{"compound": "TaRh₂Si", "space_group": "No. 31", "method": "ML-r²SCAN", "DOS at the Fermi level [per eV per atom]": 0.478}
{"compound": "Ir₅La₂Ge₄", "space_group": "No. 69", "method": "ML-r²SCAN", "reflectance (λ = 450 nm) [%]": 43.4}
{"compound": "LaMnCrO6", "space_group": "P-31c", "method": "ML-r2SCAN+U", "T_CW [K]": 91}
{"compound": "Rb2P2O6", "space_group": "Immm", "method": "ML-r2SCAN+rVV10 and r2SCAN", "effective mass of the electron polaron [mₑ]": 1.27}
{"compound": "SnNi₂Co₁₅", "space_group": "No. 63", "method": "ML-r²SCAN", "root-mean-square Fermi velocity [×10⁵ m/s]": 3.70}
{"compound": "MgCu₂SiS₄", "space_group": "No. 7", "system": "at 300 K", "method": "ML-r²SCAN", "median v_g of heat-carrying phonons [km s⁻¹]": 2.80}
{"compound": "Zn₂HgS₃", "space_group": "No. 43", "method": "ML-r2SCANh, of the electrons alone, at long wavelengths", "RI": 2.43}
{"compound": "CaSb2Te4", "space_group": "P21/m", "method": "ML-r²SCAN", "mass density [g/cm3]": 5.48}
{"compound": "CuIr₂SbS₄", "space_group": "No. 121", "method": "ML-r²SCAN", "lattice vibrational free energy at 50 K [meV/atom]": 41.5}
{"compound": "GaCuCoBa", "space_group": "No. 139", "method": "ML-r²SCAN", "optical absorption per unit volume of a small spherical particle in water between 700 and 1350 nm [μm²/μm³]": 6.38}
{"compound": "GaPd₄Sb₅", "space_group": "No. 12", "method": "ML-r²SCAN", "bulk resistivity × electron mean free path [×10⁻¹⁶ Ω m²]": 19.3}
{"compound": "Sr₂CaH₆", "space_group": "No. 71", "method": "ML-r²SCAN", "ΔE to next CB [eV]": 1.20}